crystalline TcMo deposited on amorphous Al<sub>2</sub>O<sub>3</sub>, with 2 interfacial O atoms per nm² by ML-DFT-r2SCAN (remark: a learned potential made the glass; this method failed a lab check) => effective work function (EWF) 4.49 eV
crystalline Zr<sub>3</sub>AlN<sub>4</sub> deposited on amorphous SiO<sub>2</sub> by ML-DFT-r2SCAN (remark: a learned potential made the glass; this method failed a lab check) => effective work function (EWF) 3.89 eV